Rough figures, taken from calculations and perturbed at random

Task: estimate the approximate r2SCAN result for Ta migration by the interstitial mechanism in HfO2 (P21/c) (monoclinic, charge +2, unpaired electrons: 1).
Answer: hopping barrier for long-range diffusion (along [1 0 1]) 2.46 eV